| compound | symmetry | case | theory | remark | result |
|---|---|---|---|---|---|
| monoclinic Ca3PbS4 | C2/m | - | ML-HSEsol | - | estimated energy gap 2.88 eV |
| hexagonal ordered Al0.125Ga0.875As | P63/m | (10-10) surface plane | ML-r2SCAN | - | surface formation energy 0.63 J/m² |
| triclinic CsLiCl3 | P-1 | - | ML-r²SCAN+rVV10 | - | effective hole mass 4.2 m0 |
| non-crystalline S-Ga-Ge (15 at.% Ga and 5 at.% Ge, balance S) | - | - | an ML model of a learned potential | - | ρ_mass 2.44 g/cm3 |
| non-crystalline SiBaZrON (30.5 at.% Si, 8.4 at.% Ba, 2.9 at.% Zr, 23.8 at.% O and 34.3 at.% N) | - | - | ML-r²SCAN+rVV10 | a learned potential made the glass | mass density ρm 3.73 g/cm3 |
| monoclinic AgCaVO4 | P21/c | temperature: 300 | ML-r2SCAN | - | r2SCAN-BTE orientationally averaged lattice thermal conductivity at 300 K in the isotopically pure limit 1.07 W/m-K |
| tetragonal GdLu7H7O15 | I-42m | - | ML-r2SCAN | - | effective hole mass 4.1 m0 |
| cubic K3SbSe3 | P213 | - | ML-r²SCAN and r²SCAN+rVV10 | - | electronic contribution to the dielectric constant 4.22 |
| 1L WSi2N4 contacted by Cr(110) | - | - | ML-r²SCAN+rVV10 | - | unrelaxed work of adhesion 0.98 J/m² |
| CsIn3 | Pnma | - | ML-r2SCAN | without LO-TO splitting | top zone-centre optical mode 168 cm^-1 |
| LaMnNiC2 | I-4m2 | - | ML-r2SCAN | - | bulk resistivity at room temperature 37.5 micro-ohm cm |
| orthorhombic Y6BiSe4 | Cmcm | (010) surface plane | ML-r²SCAN+rVV10 | - | vacuum work function 3.40 eV |
| C9H10CeLaO12 | P-1 | (010) surface, from the bulk band edges | ML-r²SCAN+rVV10 | - | ionization potential 3.89 eV |
| amorphous Sb68Sr25Al7 oxide | - | - | ML-r²SCAN+rVV10 | a learned potential made the glass | mass density ρm 5.27 g/cm3 |
| gamma-Ba4Ta2O9 | P63/m | substitutional Zn impurity at the O site | ML-r²SCAN with HSE06 band edges | further charges may be stable | E(+/0) - E_VBM 3.63 eV |
| tetragonal Ca2OS | P4/nmm | T = 300 K | ML-r²SCAN+rVV10 | - | lattice contribution to thermal conductivity in the isotopically pure limit 9.1 W/m-K |